1. Co₄₆Zr₃₂Ta₁₅Cu₇ metallic glass (at.%): ML-r²SCAN (remark: a learned potential made the glass) formation energy -0.03 eV/atom
2. bilayer NaFe(OH)4: ML-r2SCAN+rVV10 (remark: this method failed a lab check) work of separation 0.694 J/m²
3. ScMg₂Pd (Cmcm): ML-r²SCAN estimated band gap 0.00 eV
4. AlSn₈Sb(0001) slab (R3m): ML-r2SCAN+rVV10 surface energy 0.77 J/m²
5. MgInTiS₄(0 1 1) slab (Imma), from the bulk band edges: ML-r2SCAN+rVV10 ionization potential 4.65 eV
6. yttrium oxyfluoride (P4/nmm), Sb incorporated on the O sublattice (Sb_{O}): ML-DD-RSH-CAM (remark: further charges may be stable) transition level above valence band (0/-1) 4.91 eV
7. rutile RuO₂(101) on rhombohedral GeTe(112̄0): ML-r2SCAN+rVV10 with HSE06 band edges (remark: this method failed a lab check) electron barrier 0.70 eV
8. Pt host with W solute at T = 800 K: ML-r²SCAN free energy of segregation to grain boundaries -0.02 eV
9. Ti₃Mn₄NbSb₄ (Pnma), neutral Ti vacancy defect (Vac_{Ti}), titanium-rich environment: ML-r²SCAN formation energy 1.15 eV
10. Y₂Al₈Ga₅Ni (P4/mmm): ML-r²SCAN formation energy -0.38 eV per atom
11. RbAlSe₂ (I4̄2d), antisite Al on the Se sublattice (Al_{Se}): ML-DD-RSH-CAM (remark: further charges may be stable) transition level above valence band (+1/0) 2.33 eV
12. crystalline Mo3AlN4 on amorphous HfO2: ML-r²SCAN (remark: a learned potential made the glass) unrelaxed work of separation 2.44 J/m²
13. La₂Ga₂Ir₃Ru₂Pt₃ (I4/mmm), neutral La vacancy defect (Vac_{La}), lanthanum-rich environment: ML-r²SCAN formation energy 5.17 eV
14. W7Pt5 (Cmmm), (061) surface: ML-r²SCAN work function 5.01 eV
15. Au₄Ti₃PtSi₁₆ (P4/mmm): ML-r²SCAN formation energy -0.17 eV per atom
16. La₃Ge₂O₇I₃(0 0 1) slab (P2₁): ML-r²SCAN surface energy 0.17 J/m²
17. Lu2LaO2 (I4/mmm), (103) surface: ML-r²SCAN surface energy 0.91 J/m²
18. Ba7Mg7Bi7SbAuF9 (C2): ML-r2SCAN+rVV10 estimated band gap 0.72 eV
19. film of SrTiO₃ on 4H-SiC: ML-r2SCAN with hybrid band edges (remark: a learned potential made the glass; this method failed a lab check) electron barrier 0.04 eV
20. SrAl4S7 (Pmn21), S on Sr's site: ML-r2SCAN with HSE06 band edges (remark: further charges may be stable) transition level above valence band (0/-1) 1.86 eV
21. Co₆₁Sc₆B₃₃ metallic glass (at.%): ML-r²SCAN (remark: a learned potential made the glass) density 7.37 g/cm³
22. ReO₃ on top of ZnO(101̄0): ML-r²SCAN interface energy 0.77 J/m²
23. double perovskite Sr₂ScSbO₆ (P2₁/c), T = 300 K: ML-r²SCAN isotopically pure lattice thermal conductivity 3.7 W/(m K)
24. RhZn₄₀Au₁₅ (P1): ML-r²SCAN bulk modulus 110 GPa